Estimated by a model fitted to DFT

tugarinovite-structured WO<sub>2</sub>(111)–TiN(001) interface | estimated r2SCAN+rVV10 (remark: this method has passed no lab check, and failed one on pairs that react) | separation work: 1.68 J/m^2
Pca21 ZrO2(100) on I41/a CaWO4(001) | estimated r2SCAN+rVV10 | ideal work of separation (W<sub>sep</sub>): 2.3 J/m^2
R-3m PdCoO2(0001) on I4/mcm Co2B(101) | estimated r2SCAN+rVV10 | ideal work of separation (W<sub>sep</sub>): 4.85 J/m^2
HfS<sub>2</sub>(0001) [P-3m1]/AlInN<sub>2</sub>(010) [Pmc2<sub>1</sub>] [wurtzite (10-10)] interface | estimated r2SCAN+rVV10 | ideal work of separation (W<sub>sep</sub>): 0.53 J/m^2
Au(111) [Fm-3m]/Tc(0001) [P6<sub>3</sub>/mmc] interface | estimated r2SCAN+rVV10 | ideal work of separation (W<sub>sep</sub>): 3.28 J/m^2
Fm-3m NdTe(100) on P42/mnm MgTa2O6(100) | estimated r2SCAN+rVV10 (remark: this method failed a lab check: work of separation) | ideal work of separation (W<sub>sep</sub>): 1.22 J/m^2
SrNb<sub>4</sub>O<sub>6</sub>(001) [P4/mmm]/ZrH<sub>2</sub>(101) [I4/mmm] interface | estimated r2SCAN+rVV10 | ideal work of separation (W<sub>sep</sub>): 1.22 J/m^2
P63/mmc Nb2AlC(0001) on I-42d CuAlTe2(103) | estimated r2SCAN+rVV10 (remark: this method failed a lab check: work of separation) | ideal work of separation (W<sub>sep</sub>): 2.76 J/m^2